Calculated results with some random noise added

Within approximate HSE06 hybrid DFT, the Hf_Si–C_N pair in beta-Si₃N₄ is found to have a transition level ε(+1/0) measured down from the CBM of 4.88 eV. B on Ga's site next to Sc on Ga's site in wurtzite GaN (P63mc) was studied in approximate HSE06 hybrid DFT, where its transition level ε(+1/0) measured down from the CBM equals 2.76 eV. Within approximate HSE06 hybrid DFT, the N_O–C_Si pair in alpha-quartz SiO₂ (P3₂21, no. 154) (remark: C_Si–N_O(+2) has rearranged away from the named sites; the host may rearrange around C_Si–N_O(+1)) is found to have a transition level ε(+2/+1) measured down from the CBM of 6.97 eV.